Estimated by a model fitted to DFT

Task: estimate the ML-r2SCAN+rVV10 result for BN(0001) [P6_3/mmc] covered by FeNi3(111) [Pm-3m] (remark: this method failed a lab check: work of separation).
Answer: interface separation energy 1.12 J/m^2

Q: What does ML-r2SCAN+rVV10 give for NdS(100) [Fm-3m] covered by Ru(10-10) [P6_3/mmc]?
A: The interface separation energy is 2.96 J/m^2.

Task: estimate the ML-r2SCAN+rVV10 result for PrScO3(100) [Pnma] covered by Pd(110) [Fm-3m] (remark: this method failed a lab check: work of separation).
Answer: interface separation energy 1.95 J/m^2

Q: What does ML-r2SCAN+rVV10 give for P6/mmm YbSi2(10-11) on Pm-3m VIr3(100)?
A: The interface separation energy is 4.72 J/m^2.